Provenance: each value below was estimated by a machine-learned model emulating the named method, and none was calculated or measured. Some random noise has been added.

Using ML-predicted hybrid DFT (HSE06), we find that the defect binding energy (pair and separate parts all uncharged, positive means bound) for As on the Se sublattice and an extra F atom on the monolayer on neighbouring sites in single-layer WSe2 is 2.3 eV.
Our ML-predicted hybrid DFT (HSE06) estimate of the binding energy Eb for neutral defects (positive means attraction) for the Ni–Mg complex (Ni_Ga–Mg_Ga) in GaAs is 0.16 eV.
The ML-predicted hybrid DFT (HSE06) number for the binding energy (positive if they attract) (between neutral defects) of the Ti-F pair (Ti_Si–F_C) in 4H-SiC is 1.8 eV.
The short answer is that the ML-predicted hybrid DFT (HSE06) binding energy (positive if they attract) (between neutral defects) for a Bi–Bi defect pair (BiN–BiO) in sinoite (disilicon dinitride oxide) is 0.4 eV.
For the binding energy (positive if they attract) (between neutral defects) of the antimony-copper pair (Sb$_{N}$–Cu$_{i}$) in hexagonal boron nitride, ML-predicted hybrid DFT (HSE06) yields 0.98 eV.
The association energy (neutral defects, > 0 is attractive) that ML-predicted hybrid DFT (HSE06) assigns to B at the Si position adjacent to a Cu interstitial defect in quartz (SiO$_{2}$) (P3$_{2}$21, trigonal) is 6.2 eV.
Going by ML-predicted hybrid DFT (HSE06), the binding energy E_b (energy released on pairing) for neutral pair from neutral constituents for the Ti–Ba complex (Ti_i–Ba_B) in h-boron nitride should be about 6.9 eV.
The ML-predicted hybrid DFT (HSE06) functional places the complex binding energy (energy cost of separating the pair) for neutral pair from neutral constituents for the (Ge_Al–Au_Al) defect complex in corundum (Al2O3) at 5.7 eV.
When a Ni–O defect pair (Ni_Ga–O_As) in CuAu-type In₀.₅Ga₀.₅As (alloy in an ordered configuration) is treated with ML-predicted hybrid DFT (HSE06), the binding energy (positive if they attract) (between neutral defects) is 0.7 eV.
If you need the binding energy (positive if they attract) (between neutral defects) for Na<sub>La</sub>–Pd<sub>i</sub> in rhombohedral LaAlO<sub>3</sub>, ML-predicted hybrid DFT (HSE06) gives 5.89 eV.
Property: pairing energy (neutral defects, isolated defects minus complex); system: a defect pair of a P-for-As substitution and an interstitial Zn atom in zinc-blende GaAs (F-43m, #216); ML-predicted hybrid DFT (HSE06) value: 0.9 eV.
With ML-predicted hybrid DFT (HSE06), the binding energy of the complex (isolated defects minus complex) for neutral pair from neutral constituents for As replacing W next to Be replacing W in 2H-WS2 (P6_3/mmc) is 0.68 eV.
The binding energy (positive if they attract) (between neutral defects) that ML-predicted hybrid DFT (HSE06) assigns to the H_{i}–Sb_{O} center in rutile TiO2 is 0.8 eV.
In this work, the binding energy (positive if they attract) (between neutral defects) for an As vacancy paired with a Ni dopant on an In site in CuAu-type In$_{0.5}$Ga$_{0.5}$As (alloy in an ordered configuration) at the ML-predicted hybrid DFT (HSE06) level is about 0.08 eV.
The table lists the ML-predicted hybrid DFT (HSE06) pair binding energy (neutral defects, positive = bound) for H on N's site next to interstitial W in wurtzite GaN (P63mc) as 3.5 eV.
ML-predicted hybrid DFT (HSE06) | the Br-Cl pair (BrC–ClC) in 4H-SiC (#186) | binding energy (positive if they attract) (between neutral defects) | about -0.2 eV
Result for the Ti–O complex (Ti_i–O_i) in zircon-type hafnium silicate, ML-predicted hybrid DFT (HSE06) level, binding energy Eb (positive = bound) for neutral defects: about 5.7 eV.
The ML-predicted hybrid DFT (HSE06) number for the E_bind for neutral pair from neutral constituents (positive = bound) of Ga-site Si paired with Ga-site Ca (Si_Ga–Ca_Ga) in CuAu-I ordered InGaAs2 (chemically ordered alloy) is 1.24 eV.
